Machine-learning estimates, not calculations

1. Pm-3n Nb3Sn(100) on Fm-3m HoS(100): surrogate r2SCAN+rVV10 separation work 2.08 J/m²
2. Fd-3m Si(100) on I4/mmm Ba2ZrS4(001): surrogate r2SCAN+rVV10 separation work 0.82 J/m²
3. P63/mmc Ru(10-10) on P63mc ZnO(11-20): surrogate r2SCAN+rVV10 (remark: this method failed a lab check: work of separation) separation work 2.04 J/m²
4. PdSi(101) grown on TaB2(10-12): surrogate r2SCAN+rVV10 separation work 3.12 J/m²
5. MgPd(100) grown on SiC2N4(111): surrogate r2SCAN+rVV10 (remark: this method failed a lab check: work of separation) separation work 1.34 J/m²
6. AlN(10-10) grown on MgV2O6(001): surrogate r2SCAN+rVV10 separation work 1.65 J/m²
7. Ti5Se4(110) grown on CaO(100): surrogate r2SCAN+rVV10 (remark: this method failed a lab check: work of separation) separation work 0.96 J/m²
8. Hf5Ge3(10-10) grown on Ti2AlN(0001): surrogate r2SCAN+rVV10 separation work 4.37 J/m²
9. Rh(111) grown on LaNi2(110): surrogate r2SCAN+rVV10 separation work 4.1 J/m²
10. CoAl(110) grown on Ir(100): surrogate r2SCAN+rVV10 separation work 5.51 J/m²
11. PdSb2(100) grown on NaMgAs(001): surrogate r2SCAN+rVV10 (remark: this method failed a lab check: work of separation) separation work 0.49 J/m²
12. P63/mcm Zr5Si3(10-10) on P213 PtAl(110): surrogate r2SCAN+rVV10 separation work 3.71 J/m²
13. IrO2(101) grown on Pb(100): surrogate r2SCAN+rVV10 separation work 1.84 J/m²
14. NbB2(0001) grown on Cu3Al(021): surrogate r2SCAN+rVV10 separation work 4.03 J/m²
15. Fm-3m HoAs(100) on R-3m RbYS2(0001): surrogate r2SCAN+rVV10 (remark: this method failed a lab check: work of separation) separation work 0.19 J/m²
16. Mo2C(101) grown on Ba2PbO4(112): surrogate r2SCAN+rVV10 (remark: this method failed a lab check: work of separation) separation work 3.34 J/m²